Ca3Sn in Pnma
functional: ML-DFT-r2SCAN
bulk modulus: 27 GPa